The following values are all machine-learning estimates of the named functional's results, rather than calculations or measurements. Some random noise has been added.

Note on HfGe (FeB type) on Si (111) with Bi on the Si sublattice at the interface (remark: an idealized interface): bulk-to-interface segregation energy with ML-predicted r2SCAN is -1.36 eV.
The short answer is that the ML-predicted r2SCAN dopant segregation energy (best interface site relative to the semiconductor interior, negative if the interface is preferred) for substitutional Al on the Si site at the Si (100) face beneath a layer of ScRh<sub>3</sub> (relaxed from COD 2310176) (remark: an idealized interface) is about -1.58 eV.
Evaluating the segregation energy for the Hf<sub>5</sub>Si<sub>3</sub>/Si (111) heterointerface hosting substitutional Se (remark: an idealized interface) with ML-predicted r2SCAN gives about -2.1 eV.
The ML-predicted r2SCAN best-site segregation energy (interface minus semiconductor interior) for interstitial O at the junction of Os and Si (111) (remark: an idealized interface) is -0.48 eV.
Within ML-predicted r2SCAN, the energy of segregation (dopant at the optimal interface site minus dopant in the semiconductor) for the N_Si substitutional defect at the junction of Hf<sub>0.6</sub>Mg<sub>0.4</sub>O<sub>1.6</sub> and Si (100) (remark: an idealized interface; a learned potential made the glass) comes to about -1.31 eV.
For the interfacial segregation energy (energy at the preferred interface site, taking the semiconductor interior as zero) of a single Bi atom replacing Si in the interfacial region of ZrSi/Si (110) (remark: an idealized interface), ML-predicted r2SCAN yields -0.8 eV.
[ML-predicted r2SCAN] The segregation energy per dopant atom for B at a site normally held by Si at the buried interface of Cd-covered Si (100) (remark: an idealized interface) is 0.42 eV.
This section concerns one Pt atom in an interstitial position in the interfacial region of AlN<sub>0.14</sub>O<sub>1.29</sub>/Si (100) (remark: an idealized interface; a learned potential made the glass), whose segregation energy (energy change on moving the dopant from inside the semiconductor to its most stable interface site) in ML-predicted r2SCAN is -1.0 eV.
Method: ML-predicted r2SCAN; property: segregation energy (energy change on moving the dopant from inside the semiconductor to its most stable interface site); structure: substitutional Ga on the Ge site at the interface that Ge (110) forms with VGe<sub>2</sub> (remark: an idealized interface); value: -0.26 eV.
Our ML-predicted r2SCAN estimate of the best-site segregation energy for an interface between PdTe and Si (111) containing an interstitial Cu atom (remark: an idealized interface) is about -1.38 eV.
What does ML-predicted r2SCAN give for the interfacial dopant segregation energy of the ZrGe/Ge (110) heterointerface hosting S substituting for Ge (remark: an idealized interface)? -2.8 eV.
In this work, the segregation energy per dopant atom for an extra O atom between lattice sites sitting between the Os film and the Si (100) surface (remark: an idealized interface) at the ML-predicted r2SCAN level is -0.9 eV.
Property: interfacial segregation energy (energy at the preferred interface site, taking the semiconductor interior as zero); system: the C_i defect at an interface site in the Ag/SiGe (100) stack (remark: an idealized interface); ML-predicted r2SCAN value: about -0.79 eV.
If you need the interfacial dopant segregation energy for interstitial N at the junction of Au<sub>3</sub>Cu and Si (100) (remark: an idealized interface), ML-predicted r2SCAN gives -0.6 eV.
